Machine-learning estimates for possibly hypothetical materials (not calculations).

When a-Ti0.55Nb0.45O2.225 is calculated with ML-r2SCAN (remark: a learned potential made the glass), the ε(0) is 28.4.
We ran ML-r²SCAN with HSE06 band edges on the MoIr3/InGaAs2(110) interface (remark: this method failed a lab check) and found that its Schottky barrier height for electrons is -0.21 eV.
When Cd3PbCs4Br12 (Im-3m, #229) is calculated with ML-r²SCAN+rVV10, the effective hole mass is 0.66 m_e.
When a Gd-on-Na substitution in natrotantite (Ta4Na2O11) (optimal growth conditions for forming the defect) is calculated with ML-r²SCAN with HSE06 band edges (remark: further charges may be stable), the formation energy (EF = Eg/2) is -2.72 eV.